Machine-learning estimates, not calculations

1. HfZrO4 (space group Pc), In on Hf's site next to P on Zr's site, an ordered alloy: ML-HSE06 hybrid DFT E_bind (In_Hf′ + P_Zr′′′ -> (In_Hf–P_Zr)′′′′, energy cost of separating the pair) -0.11 eV
2. germanium oxide (GeO2) (space group P3121), migration of the vanadium interstitial, α-quartz, 5+ charge state: estimated r2SCAN meta-GGA migration barrier 1.2 eV
3. o-hafnium dioxide (space group Pca21), defect pair of B replacing Hf and Ta replacing Hf (B_Hf–Ta_Hf): surrogate HSE06 hybrid DFT (remark: shallow levels aren't counted) acceptor ionization energy (0/-1) 4.92 eV
4. β-gallia, defect pair of a Ga self-interstitial and a Ga self-interstitial (Ga_i–Ga_i): ML-estimated HSE06 hybrid DFT E_bind (Ga_i^{•} + Ga_i^{•••} -> (Ga_i–Ga_i)^{••••}, energy cost of separating the pair) -0.61 eV
5. silicon (Si), defect pair of an interstitial Cr atom and an interstitial N atom (Cr_i–N_i): estimated HSE06 hybrid DFT E_bind (Cr_i^{•} + N_i′ -> (Cr_i–N_i)^{×}, energy cost of separating the pair) 1.89 eV
6. 2H-molybdenum(IV) sulfide, defect pair of Si replacing Mo and Sn replacing Mo (Si_Mo–Sn_Mo): surrogate HSE06 hybrid DFT (remark: shallow levels aren't counted) acceptor ionization energy (0/-1) 0.05 eV
7. zincblende silicon carbide, defect pair of Ca replacing Si and vanadium replacing Si: estimated HSE06 hybrid DFT E_bind (Fermi energy at the valence band edge, energy cost of separating the pair) 0.38 eV
8. m-zirconium oxide, defect pair of Sc replacing Zr and an interstitial Fe atom (Sc_Zr–Fe_i): ML-predicted HSE06 hybrid DFT E_bind (neutral pair from neutral constituents, energy cost of separating the pair) 3.58 eV
9. aluminum arsenide (AlAs), migration of the vanadium interstitial, 1+ charge state: ML-predicted r2SCAN meta-GGA migration barrier 1.2 eV
10. wurtzite GaN (space group P63mc), O on N's site next to interstitial Cu: surrogate HSE06 hybrid DFT E_bind (O_N^{•} + Cu_i′ -> (O_N–Cu_i)^{×}, energy cost of separating the pair) 1.09 eV
11. alpha-quartz silicon dioxide, defect pair of Ba replacing Si and P replacing Si (Ba_Si–P_Si): estimated HSE06 hybrid DFT E_bind (Ba_Si^{×} + P_Si^{•} -> (Ba_Si–P_Si)^{•}, energy cost of separating the pair) 1.26 eV
12. theta-aluminium oxide, defect pair of F replacing O and Ge replacing Al (F_O–Ge_Al): ML-estimated HSE06 hybrid DFT E_bind (F_O^{•} + Ge_Al^{•} -> (F_O–Ge_Al)^{••}, energy cost of separating the pair) -0.85 eV
13. zinc telluride (ZnTe), migration of the Cr interstitial, 3+ charge state: ML-estimated r2SCAN meta-GGA migration barrier 1.06 eV
14. zinc(II) selenide (ZnSe), vacancy-assisted diffusion of substitutional Be on Zn sites, 2- charge state: surrogate r2SCAN meta-GGA migration barrier 1.55 eV
15. zirconium orthosilicate (ZrSiO4) (space group I41/amd), defect pair of F replacing O and Hf replacing Si (F_O–Hf_Si): estimated HSE06 hybrid DFT (remark: shallow levels aren't counted) ε(+1/-1) − E_v 5.29 eV
16. gallium antimonide (GaSb), defect pair of Si replacing Ga and an interstitial Fe atom (Si_Ga–Fe_i): estimated HSE06 hybrid DFT E_bind (Fermi energy at the valence band edge, energy cost of separating the pair) -0.2 eV
17. BeO (space group P63mc), C migration by the vacancy mechanism, wurtzite, on O's site, paired with a vacancy of O, charge 0: ML-predicted HSE06 hybrid DFT migration barrier 3.17 eV
18. diamond-cubic Ge (space group Fd-3m), Bi on Ge's site next to interstitial K: surrogate HSE06 hybrid DFT E_bind (Bi_Ge^{•} + K_i^{•} + 2 e⁻ -> (Bi_Ge–K_i)^{×}, energy cost of separating the pair) 0.02 eV
19. 2H-tungsten diselenide (space group P63/mmc), defect pair of Re replacing W and Si replacing Se (Re_W–Si_Se): surrogate HSE06 hybrid DFT E_bind (neutral pair from neutral constituents, energy cost of separating the pair) 1.31 eV
20. ceria (cerium(IV) oxide) (space group Fm-3m), defect pair of Re replacing Ce and Ti replacing Ce (Re_Ce–Ti_Ce): ML-predicted HSE06 hybrid DFT (remark: shallow levels aren't counted) ε(-2/-3) − E_v 3.45 eV
21. bixbyite indium sesquioxide, defect pair of Mo replacing In and Ti replacing In (Mo_In–Ti_In): ML-estimated HSE06 hybrid DFT E_bind (Mo_In^{••} + Ti_In^{•} -> (Mo_In–Ti_In)^{•••}, energy cost of separating the pair) -0.54 eV
22. aluminum nitride (AlN), defect pair of an Al-on-N antisite defect and Zr replacing Al (Al_N–Zr_Al): ML-predicted HSE06 hybrid DFT (remark: shallow levels aren't counted) ε(-1/-2) − E_v 5.41 eV
23. β-silicon nitride (space group P63/m), defect pair of Be replacing Si and an interstitial O atom (Be_Si–O_i): estimated HSE06 hybrid DFT E_bind (neutral pair from neutral constituents, energy cost of separating the pair) 1.7 eV
24. gallium(III) arsenide (GaAs), defect pair of Sr replacing Ga and Y replacing Ga (Sr_Ga–Y_Ga): ML-HSE06 hybrid DFT E_bind (neutral pair from neutral constituents, energy cost of separating the pair) 0.03 eV